Machine-learning estimates, not calculations

| compound | symmetry | system | method | result |
|---|---|---|---|---|
| 3C-SiC | - | Ca on the C site paired with a C vacancy with charge +2 | ML-estimated HSE06 | hopping barrier for long-range diffusion 5.59 eV |
| GeO2 | - | diffusing Ag interstitials with charge +2, α-quartz | estimated r2SCAN | rate-limiting migration barrier 0.25 eV |
| ZrO2 | - | C(i)^-2, tetragonal | ML-r2SCAN | long-range migration barrier 1.57 eV |
| ZnTe | F-43m | interstitially diffusing Sn, q = 0, zinc-blende | ML-predicted r2SCAN | hopping barrier for long-range diffusion 0.69 eV |
| CaF2 | - | Pd on interstitial sites carrying total charge 0, fluorite-type | ML-predicted r2SCAN | hopping barrier for long-range diffusion 0.72 eV |
| rhombohedral LiTaO3 | - | S_int in charge state -2 | ML-predicted r2SCAN | long-range migration barrier 1.21 eV |
| TiO2 | - | Ta(i) in the +3 charge state, anatase | ML-predicted r2SCAN | migration enthalpy 1.66 eV |
| Al2O3 | C2/m | mobile interstitial Nb in charge state +5, θ-phase | ML-predicted r2SCAN | migration enthalpy 2.2 eV |
| tetragonal SrTiO3 | - | -1 state of H in interstitial configuration | ML-estimated r2SCAN | migration barrier 1.08 eV |
| LaAlO3 | R-3c | B interstitial with charge -1, rhombohedral | estimated r2SCAN | energy barrier for diffusion (excluding formation) 1.89 eV |
| zinc-blende ZnS | - | +3 state of W_i | ML-predicted r2SCAN | activation energy for migration 1.31 eV |
| ZnSe | - | interstitial Pd atom in the +1 charge state, zinc-blende | ML-predicted r2SCAN | migration barrier 0.23 eV |
| bixbyite In2O3 | - | vacancy-assisted Ni on In sites (with V_In) [-3] | estimated r2SCAN | migration barrier 1.85 eV |
| litharge-type SnO | - | C atom at an interstitial site with charge 0 | ML-estimated r2SCAN | energy barrier for diffusion (excluding formation) 1.36 eV |
| Si2N2O | - | +1 state of Mn_int, orthorhombic | ML-r2SCAN | migration barrier 0.37 eV |
| Ga2O3 | C2/m | vacancy-mediated P diffusion, β-phase, on Ga's site, paired with a vacancy of Ga, charge -3 | ML-predicted r2SCAN | migration barrier 3.38 eV |
| β-Si3N4 | - | Se_int in the 0 charge state | ML-HSE06 | energy barrier for diffusion (excluding formation) 0.34 eV |
| diamond | - | diffusing Mn interstitials [+3] | ML-predicted r2SCAN | migration barrier 2.39 eV |
| zirconium(III) nitride (ZrN) | Fm-3m | diffusion of nitrogen-site vanadium via nitrogen vacancies, rock-salt | ML-predicted r2SCAN meta-GGA | migration barrier 3.75 eV |
| Hf0.5Zr0.5O2 in hafnia's polar orthorhombic form, with Hf and Zr in alternate (001) planes | - | interstitial Mn atoms in the 0 charge state | ML-predicted r2SCAN | kinetic barrier to long-range diffusion 1.51 eV |
| BAs | - | interstitial Hf atoms [0], zinc-blende | estimated r2SCAN | kinetic barrier to long-range diffusion 2.77 eV |
| GaN | P63mc | Zr migration by the vacancy mechanism, wurtzite, on Ga's site, paired with a vacancy of Ga, charge -2 | surrogate r2SCAN | migration enthalpy 2.35 eV |
| SnO2 | P42/mnm | interstitial Fe atoms with charge +3, rutile | ML-predicted r2SCAN | migration barrier 0.56 eV |
| AlAs | F-43m | interstitial Sb atom, q = +1, zinc-blende | ML-predicted r2SCAN | migration barrier 0.98 eV |
| zincblende gallium arsenide | - | interstitial vanadium diffusion, q = +1 | surrogate DFT-HSE06 | migration barrier 0.98 eV |
| HfSiO4 | - | Co in interstitial configuration carrying total charge +3, zircon-type | ML-estimated HSE06 | diffusion barrier 1.05 eV |
| Ge | Fd-3m | Si_int carrying total charge -2, diamond-cubic | ML-predicted r2SCAN | long-range migration barrier 0.75 eV |
| Cu | - | As_Cu–V_Cu complex, fcc | ML-predicted r2SCAN | energy barrier for diffusion (excluding formation) 0.87 eV |
| GaP | F-43m | Ni_int in charge state +1, zinc-blende | ML-predicted r2SCAN | hopping barrier for long-range diffusion 0.39 eV |
| Au | - | vacancy-assisted Zn on Au sites (with V_Au), fcc | ML-r2SCAN | migration energy 0.56 eV |
| zinc-blende CdTe | - | Sn_int^+4 | surrogate r2SCAN | long-range migration barrier 1.24 eV |
| Y3Al5O12 | Ia-3d | diffusing Sn interstitials carrying total charge +2, garnet | ML-predicted r2SCAN | rate-limiting migration barrier 1.14 eV |